# ML estimates

Formula & Symmetry & System & Theory & Remark & Result \\
\hline
Cu2Tl3S4 & R-3m & - & ML-r²SCAN+rVV10 & - & heat of formation -0.28 eV per atom \\
N solute in Cu at 800 K & - & - & ML-r2SCAN & - & free energy of solute segregation to grain boundaries -0.57 eV \\
Fm$\bar{3}$m GeTe(111) covered by Fm$\bar{3}$m GeTe(110) & - & - & ML-r²SCAN+rVV10 with HSE06 band edges & - & band offset VBM(film) − VBM(substrate) -0.09 eV \\
ScRh$_{5}$ & Cmmm, no. 65 & - & ML-r²SCAN+rVV10 & - & bulk modulus B 234 GPa \\
Sn (elemental tin) & I4$_{1}$/amd, no. 141 & dilute Ag impurity & ML-r2SCAN & - & ΔH$_{sol}$ (elemental solute reference) 0.42 eV \\
P$\bar{3}$m1 La$_{2}$O$_{3}$(0001) grown on Cmcm CsCuO(110) & - & - & ML-r²SCAN+rVV10 & this method failed a lab check & ideal work of separation 0.25 J m⁻² \\
Cd/AlGaN$_{2}$(0001) metal-semiconductor junction & - & - & ML-r2SCAN & - & specific interface energy γ$_{i}$ 1.20 J m⁻² \\
orthorhombic BaCu$_{2}$Se$_{2}$ & - & hydrogen interstitial defect & ML-DD-RSH-CAM & further charges may be stable & transition level ε(0/−1) measured from the VBM 0.99 eV \\
Al$_{2}$Zn$_{3}$InP$_{3}$S$_{3}$ & P3m1, no. 156 & - & ML-r²SCAN+rVV10 & - & heat of formation -0.76 eV per atom \\
P6$_{3}$/mmc Na$_{3}$As(0001) covered by Fm$\bar{3}$m PbTe(110) & - & - & ML-r²SCAN+rVV10 with HSE06 band edges & - & band offset VBM(PbTe) − VBM(Na$_{3}$As) -0.18 eV \\
Ti$_{3}$Cu$_{13}$Te$_{3}$O$_{13}$ & Pc, no. 7 & - & ML-r²SCAN+U+rVV10 & - & predicted electronic band gap 0.00 eV \\
Cmcm CsCuO(010) covered by Pna2$_{1}$ ZnSiN$_{2}$(010), lattice match 4 & - & - & ML-r²SCAN+rVV10 with HSE06 band edges & - & band offset VBM(ZnSiN$_{2}$) − VBM(CsCuO) -2.33 eV \\
CuTaTe2 & P21/m & (10-1) surface & ML-RPBE & - & RPBE-calculated adsorption energy E$_{ads}$ for OOH 3.58 eV \\
Sr$_{4}$Ca$_{2}$Zr$_{3}$Sn$_{3}$N$_{12}$(31$\bar{2}$) & C2/m, no. 12 & - & ML-r²SCAN+rVV10 & - & surface energy γ 1.12 J m⁻² \\
ML PdS$_{2}$ contacted by Au(100) & - & - & ML-r²SCAN+rVV10 with HSE06 band edges & this method failed a lab check & n-type barrier height 0.56 eV \\
interface of InGaP (In content 50%) with ZnS$_{0.25}$Se$_{0.5625}$Te$_{0.1875}$, pseudomorphic on Ge(001) & - & - & ML-HSE06 with spin–orbit coupling & this method failed a lab check & band offset CBM(ZnS$_{0.25}$Se$_{0.5625}$Te$_{0.1875}$) − CBM(In$_{0.5}$Ga$_{0.5}$P) 0.01 eV \\